Estimates from a network trained on simulations (not first-principles results):

crystal & space group & theory & plasma frequency ωp [eV] \\
\hline
Rh₅FeMg₄ & P4/mmm & ML-DFT (r2SCAN) & 5.3 \\